# Values estimated by a neural network for known or invented materials (not first-principles results)

* TiSnSe4O12 in P2_1/c: ML-r²SCAN electron band mass 3.0 mₑ